Approximate values: calculated results with some random noise added.

The energy of segregation from the silicon interior to the interface that approximate r²SCAN assigns to Br as an interstitial at the interface of Ge on Si(110) (1.59×10¹⁴ per cm²) (remark: another sort of site lies lower) is -0.2 eV.
Here the migration barrier ΔE_m in all three dimensions (upper limit) for arsenic interstitial migration in α-quartz SiO2 (P3_221, trigonal, 1- charge state) is given by approximate r²SCAN as 1.28 eV.
When copper interstitial migration in rock-salt MgO (Fm-3m, cubic, 1+ charge state) is treated with approximate r²SCAN, the migration barrier in all three dimensions is about 0.5 eV.
Approximate HSE puts the segregation energy E_seg from the GaAs interior for N incorporated on As or P sites at the In0.5Ga0.5P/GaAs(001) heterojunction interface (1.56 x 10^14 cm^-2) at -0.17 eV.
Turning to Sc incorporated on Ga or In sites at the In0.5Ga0.5P/GaAs(001) heterojunction interface (1.56 x 10^14 cm^-2), the approximate r²SCAN partitioning energy (bulk In0.5Ga0.5P minus bulk GaAs) amounts to about -0.57 eV.
Going by approximate HSE, the E_bind for neutral pair from neutral constituents (positive = bound) for Na on Zn's site next to interstitial Li in wurtzite ZnO (P63mc) (remark: a level of Na_Zn may be missing) should be 2.88 eV.
Q: What is the approximate HSE energy change on moving the impurity from the main interface site to a substitutional site in the first silicon atomic layer for the GaP/Si(001) heterojunction with Sn replacing an interfacial Si atom (1.69 x 10^14 cm^-2)? A: about 0.01 eV.
With exchange and correlation described by approximate HSE, the segregation energy E_seg from the In0.5Ga0.5P interior for bismuth substituted for phosphorus at the interface of In0.5Al0.5P grown on In0.5Ga0.5P(001) (1.55 x 10^14 cm^-2) is about -0.01 eV.
The approximate dielectric-dependent hybrid + SOC functional places the conduction band offset (β-Al0.25Ga1.75O3 relative to β-Al1.5In0.5O3) for β-Al1.5In0.5O3/β-Al0.25Ga1.75O3 on β-Al1.5In0.5O3(−201) at -0.72 eV.
Next is the Mg/InAlAs2 (110) interface (remark: this method failed a lab check: a barrier's change between two contacts on one III–V crystal; this method failed a lab check: a barrier's change between two nitrides or other such compounds on Si or Ge), where approximate r2SCAN with HSE06 band edges puts the E_c − E_F at the interface at 0.34 eV.
With the approximate r2SCAN with HSE06 band edges functional, the E_F − E_v at the interface for amorphous HfO2 with a crystalline W3VC4 metal gate, interfacial oxygen 2 nm⁻² (remark: a learned potential made the glass; doubtful) works out to about 3.47 eV.
Evaluating the segregation energy per defect for a Σ3(112) twin boundary in copper with one sulfur atom at interstitial position 1 and another replacing the host atom at the small-volume site with approximate r²SCAN gives -0.19 eV.
For the E_bind for (F_O-V_Hf)^• formed from F_O^• + V_Hf^× (positive = bound) for a fluorine–vacancy defect pair (F_O–V_Hf) in m-HfO2 (remark: the host may rearrange around F_O–v_Hf(+1); the host may rearrange around v_Hf(0)), the approximate PBE0 value is about 0.5 eV.
The E_bind for neutral pair from neutral constituents (positive = bound) obtained with approximate HSE for B on Si's site next to interstitial Ni in diamond cubic Si (Fd-3m) is about 0.68 eV.
With exchange and correlation described by approximate r2SCAN+rVV10 with HSE06 band edges, the valence band offset (WTeSe relative to Mo0.25W0.75Te2) for a W0.75Mo0.25Te2/WTeSe van der Waals heterostructure (remark: this method failed a lab check: barrier for holes) is about -0.26 eV.
Applied to a nitrogen–silicon defect pair (N_O–Si_Ge) in α-quartz GeO2 (P3_121, trigonal), approximate PBE0 gives the donor level (1+/0) above E_v as about 1.52 eV.
With the approximate r²SCAN functional, the vacancy formation energy (VFE) for V_Ir-mediated Ge_Ir diffusion in fcc Ir (Fm-3m, cubic) works out to 1.44 eV.
The value we adopt for the approximate PBE0 donor level (1+/0) above E_v of a magnesium–fluorine defect pair (Mg_Si–F_i) in alpha-quartz SiO2 (remark: Mg_Si–F_i(+1) can rearrange into a lower defect; the host may rearrange around Mg_Si–F_i(+1); Mg_Si–F_i(0) can rearrange into a lower defect; Mg_Si–F_i can rearrange into a lower defect) is 1.71 eV.
